Estimates, from a fitted model

Columns: ML-estimated fundamental band gap [eV]; ML-estimated total thermal conductivity [W/(m K)]
CsKP₂Se₈ is 2.3 0.67
CrPS is 0.69 8.2
Na2Be3.95Hg0.05B4S11 is 3.6 3.39
La₀.₅₃Bi₁.₄₇S₃ is 1.0 0.66
CGd₂MgO₁₂Ti₃ is 3.7 1.73
NdClS is 2.9 1.55
PSeBr is 2.4 2.05
Al₀.₁₃₅Ga₀.₃₆₅In₀.₂Sc₀.₃P is 1.4 3.15